compound & symmetry & functional & result \\
\hline
Ag2 Li5 Ni2 & C2/m & ML-r2SCAN & mean ε2 over 800–2500 nm (interband only, no Drude term) 34.0 \\
C1 Eu1 I2 N2 Sr1 & Cm & ML-r2SCAN & r²SCAN bandgap excluding SOC 1.41 eV \\